Surrogate-model predictions for materials that may not exist (not calculations):

According to ML-r²SCAN+rVV10, the 1L BiOBr/Ta2Se interface has a work of adhesion W_adh for rigid separation of 0.27 J/m2. At the ML-r²SCAN+rVV10 level, the 1L BiOBr/NbC (100) interface shows a work of adhesion W_adh for rigid separation of 0.45 J/m2. At the ML-r²SCAN+rVV10 level, the 1L phosphorene/VSe2 interface shows a work of adhesion W_adh for rigid separation of 0.32 J/m2. At the ML-r²SCAN+rVV10 level, the 1L PtTe2/Ti2CCl2 interface shows a work of adhesion W_adh for rigid separation of 0.22 J/m2. According to ML-r²SCAN+rVV10, the 1L WSi2N4/TiC (100) interface has a work of adhesion W_adh for rigid separation of 0.40 J/m2. At the ML-r²SCAN+rVV10 level, the 1L arsenene/TaC (100) interface shows a work of adhesion W_adh for rigid separation of 0.93 J/m2. At the ML-r²SCAN+rVV10 level, the 1L PbI2/Sb (0001) interface shows a work of adhesion W_adh for rigid separation of 0.19 J/m2. At the ML-r²SCAN+rVV10 level, monolayer phosphorene on AuAl2(111) shows a work of adhesion W_adh for rigid separation of 1.03 J/m2. At the ML-r²SCAN+rVV10 level, monolayer PtTe2 on Ni(100) shows a work of adhesion W_adh for rigid separation of 1.89 J/m2. At the ML-r²SCAN+rVV10 level, the 1L BiOCl/Cd (10-10) interface shows a work of adhesion W_adh for rigid separation of 0.27 J/m2. At the ML-r²SCAN+rVV10 level, the 1L PtS2/NbSe2 interface shows a work of adhesion W_adh for rigid separation of 0.31 J/m2. At the ML-r²SCAN+rVV10 level, the 1L antimonene/HfTe2 interface shows a work of adhesion W_adh for rigid separation of 0.22 J/m2. At the ML-r²SCAN+rVV10 level, monolayer MoTe2 on Pb(111) shows a work of adhesion W_adh for rigid separation of 0.43 J/m2. According to ML-r²SCAN+rVV10, the 1L ZrNCl/As (0001) interface has a work of adhesion W_adh for rigid separation of 0.22 J/m2. According to ML-r²SCAN+rVV10, the 1L MoSe2/Tl (10-10) interface has a work of adhesion W_adh for rigid separation of 0.43 J/m2. According to ML-r²SCAN+rVV10, the 1L Bi2Se3/Al (100) interface has a work of adhesion W_adh for rigid separation of 0.55 J/m2. At the ML-r²SCAN+rVV10 level, the 1L GaTe/Pb (111) interface shows a work of adhesion W_adh for rigid separation of 0.33 J/m2. According to ML-r²SCAN+rVV10, the 1L SnSe2/RhTe2 interface has a work of adhesion W_adh for rigid separation of 0.33 J/m2. According to ML-r²SCAN+rVV10, the 1L SnO/V (110) interface has a work of adhesion W_adh for rigid separation of 1.79 J/m2. According to ML-r²SCAN+rVV10, monolayer phosphorene on TiN(100) has a work of adhesion W_adh for rigid separation of 0.93 J/m2. According to ML-r²SCAN+rVV10, the 1L arsenene/Td-WTe2 interface has a work of adhesion W_adh for rigid separation of 0.26 J/m2. According to ML-r²SCAN+rVV10, the 1L SnS/VTe2 interface has a work of adhesion W_adh for rigid separation of 0.35 J/m2. According to ML-r²SCAN+rVV10, the 1L GaS/Pt (100) interface has a work of adhesion W_adh for rigid separation of 1.28 J/m2. According to ML-r²SCAN+rVV10, the 1L ZrSe3/Cu (111) interface has a work of adhesion W_adh for rigid separation of 1.52 J/m2. At the ML-r²SCAN+rVV10 level, the 1L arsenene/Mo (111) interface shows a work of adhesion W_adh for rigid separation of 4.41 J/m2. At the ML-r²SCAN+rVV10 level, the 1L MoTe2/Re (0001) interface shows a work of adhesion W_adh for rigid separation of 1.42 J/m2. According to ML-r²SCAN+rVV10, the 1L SnS2/ZrSiS interface has a work of adhesion W_adh for rigid separation of 0.24 J/m2. According to ML-r²SCAN+rVV10, monolayer WSe2 on Mo(110) has a work of adhesion W_adh for rigid separation of 1.32 J/m2. According to ML-r²SCAN+rVV10, the 1L α-In2Se3 (octahedral In down)/ZrC (100) interface has a work of adhesion W_adh for rigid separation of 0.70 J/m2. According to ML-r²SCAN+rVV10, the 1L Bi2Te3/Td-WTe2 interface has a work of adhesion W_adh for rigid separation of 0.25 J/m2. According to ML-r²SCAN+rVV10, the 1L GeS/ZrN (100) interface has a work of adhesion W_adh for rigid separation of 1.36 J/m2. According to ML-r²SCAN+rVV10, the 1L MoSi2N4/Cu (100) interface has a work of adhesion W_adh for rigid separation of 0.50 J/m2.